Q: What does ML-r2SCAN+rVV10 give for 1L MoTe$_{2}$ contacted by MoSi$_{2}$ (110)?
A: The W$_{ad}$ (unrelaxed) is 0.9 J/m^2.

Task: estimate the ML-r2SCAN+rVV10 result for 1L α-In$_{2}$Se$_{3}$ (tetrahedral In down) contacted by PtTe.
Answer: W$_{ad}$ (unrelaxed) 0.3 J/m^2

Task: estimate the ML-r2SCAN+rVV10 result for 1L Sb$_{2}$Te$_{3}$ contacted by Td-WTe$_{2}$.
Answer: W$_{ad}$ (unrelaxed) 0.3 J/m^2

Q: What does ML-r2SCAN+rVV10 give for 1L GaSe contacted by NiSi$_{2}$ (111)?
A: The W$_{ad}$ (unrelaxed) is 0.3 J/m^2.

Q: What does ML-r2SCAN+rVV10 give for monolayer MoSSe (S side down) on Ti(11-20)?
A: The W$_{ad}$ (unrelaxed) is 5.0 J/m^2.

Q: What does ML-r2SCAN+rVV10 give for monolayer HfSe2 on PtTe?
A: The W$_{ad}$ (unrelaxed) is 0.3 J/m^2.

Task: estimate the ML-r2SCAN+rVV10 result for 1L SnO contacted by In (101).
Answer: W$_{ad}$ (unrelaxed) 0.4 J/m^2

Q: What does ML-r2SCAN+rVV10 give for 1L TiS$_{3}$ contacted by graphite?
A: The W$_{ad}$ (unrelaxed) is 0.3 J/m^2.

Q: What does ML-r2SCAN+rVV10 give for 1L MoSSe (S side down) contacted by Ir (100)?
A: The W$_{ad}$ (unrelaxed) is 1.9 J/m^2.

Task: estimate the ML-r2SCAN+rVV10 result for 1L WSi$_{2}$N$_{4}$ contacted by 1T-TaS$_{2}$.
Answer: W$_{ad}$ (unrelaxed) 0.3 J/m^2

Task: estimate the ML-r2SCAN+rVV10 result for 1L SnSe$_{2}$ contacted by Pt (100).
Answer: W$_{ad}$ (unrelaxed) 3.2 J/m^2

Q: What does ML-r2SCAN+rVV10 give for monolayer TiS3 on Al(100)?
A: The W$_{ad}$ (unrelaxed) is 2.4 J/m^2.

Task: estimate the ML-r2SCAN+rVV10 result for monolayer phosphorene on Pd(111).
Answer: W$_{ad}$ (unrelaxed) 2.8 J/m^2

Q: What does ML-r2SCAN+rVV10 give for monolayer SnS on Ta2Se?
A: The W$_{ad}$ (unrelaxed) is 0.3 J/m^2.

Task: estimate the ML-r2SCAN+rVV10 result for 1L MoSSe (Se side down) contacted by Pb (100).
Answer: W$_{ad}$ (unrelaxed) 0.4 J/m^2

Task: estimate the ML-r2SCAN+rVV10 result for 1L InSe contacted by Ag (100).
Answer: W$_{ad}$ (unrelaxed) 0.6 J/m^2

Q: What does ML-r2SCAN+rVV10 give for 1L GaS contacted by Os (0001)?
A: The W$_{ad}$ (unrelaxed) is 1.0 J/m^2.

Task: estimate the ML-r2SCAN+rVV10 result for 1L ZrS$_{2}$ contacted by In (101).
Answer: W$_{ad}$ (unrelaxed) 0.6 J/m^2

Q: What does ML-r2SCAN+rVV10 give for 1L MoSSe (Se side down) contacted by Ni (100)?
A: The W$_{ad}$ (unrelaxed) is 1.5 J/m^2.

Task: estimate the ML-r2SCAN+rVV10 result for 1L Sb$_{2}$Te$_{3}$ contacted by Ti (0001).
Answer: W$_{ad}$ (unrelaxed) 4.0 J/m^2

Q: What does ML-r2SCAN+rVV10 give for 1L WSSe (Se side down) contacted by Ag (111)?
A: The W$_{ad}$ (unrelaxed) is 0.6 J/m^2.

Task: estimate the ML-r2SCAN+rVV10 result for 1L PtSe$_{2}$ contacted by 1T-TaSe$_{2}$.
Answer: W$_{ad}$ (unrelaxed) 0.3 J/m^2

Task: estimate the ML-r2SCAN+rVV10 result for 1L SnSe$_{2}$ contacted by ZrSiTe.
Answer: W$_{ad}$ (unrelaxed) 0.3 J/m^2

Q: What does ML-r2SCAN+rVV10 give for 1L PtSe$_{2}$ contacted by Sb (01$\bar{1}$2)?
A: The W$_{ad}$ (unrelaxed) is 0.4 J/m^2.